We used a machine-learned model to estimate what the named method would give for every value below; these are not calculations or measurements. Some random noise has been added.

Question: For the complex formed by silicon-site magnesium and silicon-site sulfur in zinc-blende Si₀.₅Ge₀.₅ (long-range-ordered alloy), what is the binding energy for neutral pair from neutral constituents (energy cost of separating the pair) in surrogate HSE06? Answer: 1.5 eV.
Density functional theory with surrogate HSE06 puts the E_b for neutral defects (energy released on pairing) for a defect pair of a N dopant on a Ge site and a Zr dopant on a Si site (NGe–ZrSi) in zincblende SiGe (#216, ordered alloy phase) at 2.8 eV.
If you need the complex binding energy (positive = bound) for neutral defects for Co on Ge's site next to interstitial Pd in diamond-cubic Ge (Fd-3m), surrogate HSE06 gives about 1.5 eV.
The surrogate r2SCAN value of the dopant segregation energy (best interface site relative to the semiconductor interior, negative if the interface is preferred) for an interface between NbB2 and Si (110) containing a single manganese interstitial (remark: an idealized interface) is -2.26 eV.
